Estimates for ideal, clean interfaces

[ML-predicted r2SCAN+rVV10] LiZn(100) deposited on Cu(111): work of separation = 2.4 J/m²
[ML-predicted r2SCAN+rVV10] W5Si3(100) deposited on LiC(101) (remark: this method failed a lab check: work of separation): work of separation = 1.5 J/m²
[ML-predicted r2SCAN+rVV10] Au(110) deposited on K2SnCl6(110) (remark: this method failed a lab check: work of separation): work of separation = 0.3 J/m²
[ML-predicted r2SCAN+rVV10] CaZn2P2(0001) deposited on GaS(0001): work of separation = 0.3 J/m²
[ML-predicted r2SCAN+rVV10] R-3m KYS2(10-14) on Pm-3m CsAu(110): work of separation = 0.5 J/m²
[ML-predicted r2SCAN+rVV10] PtAs2(110) deposited on Zn2SnO4(010) [spinel (110)]: work of separation = 2 J/m²
[ML-predicted r2SCAN+rVV10] HgCdO2(11-1) deposited on MgNb2O6(010): work of separation = 1.1 J/m²
[ML-predicted r2SCAN+rVV10] ScVO4(100) deposited on trigonal La2O3(0001): work of separation = 0.9 J/m²
[ML-predicted r2SCAN+rVV10] Gd3BiO3(20-1) deposited on AgBr(100): work of separation = 1.4 J/m²
[ML-predicted r2SCAN+rVV10] Pm-3m Ti3AlN(100) on Fm-3m CrN(100) (remark: this method failed a lab check: work of separation): work of separation = 4.6 J/m²
[ML-predicted r2SCAN+rVV10] I4/m Hf5Te4(110) on F-43m InSb(110) (remark: this method failed a lab check: work of separation): work of separation = 0.6 J/m²
[ML-predicted r2SCAN+rVV10] NiSi(001) deposited on In(110): work of separation = 1.8 J/m²
[ML-predicted r2SCAN+rVV10] TiAl3(101) deposited on P2O5(100) (remark: this method failed a lab check: work of separation): work of separation = 0.8 J/m²
[ML-predicted r2SCAN+rVV10] hexagonal NbN(10-10) deposited on SrMg(110): work of separation = 2.1 J/m²
[ML-predicted r2SCAN+rVV10] Pr(0001) deposited on Ag2SO4(001) (remark: this method failed a lab check: work of separation): work of separation = 2.5 J/m²
[ML-predicted r2SCAN+rVV10] Be(10-11) deposited on cubic SrZrO3(100) (remark: this method failed a lab check: work of separation): work of separation = 1.7 J/m²
[ML-predicted r2SCAN+rVV10] Im-3m Na(110) on Pnma CaH2(100) (remark: this method failed a lab check: work of separation): work of separation = 0.5 J/m²
[ML-predicted r2SCAN+rVV10] TiW(110) [bcc (110)] deposited on GdScO3(100) (remark: this method failed a lab check: work of separation): work of separation = 2.6 J/m²
[ML-predicted r2SCAN+rVV10] Zr5Te4(100) deposited on YSi(010): work of separation = 0.8 J/m²
[ML-predicted r2SCAN+rVV10] P-3m1 Sb2Te(0001) on Pm-3m HoHg(100): work of separation = 2.3 J/m²
[ML-predicted r2SCAN+rVV10] TiSb2(110) deposited on Ta2C(01-11): work of separation = 2.4 J/m²
[ML-predicted r2SCAN+rVV10] IrGe4(0001) deposited on NbB(010): work of separation = 4.1 J/m²
[ML-predicted r2SCAN+rVV10] IrGe(001) deposited on VIr3(100): work of separation = 4.5 J/m²
[ML-predicted r2SCAN+rVV10] Ce(001)/B-terminated ScB2(11−21) (remark: this method has passed no lab check, and failed one on pairs that react): work of separation = 3.7 J/m²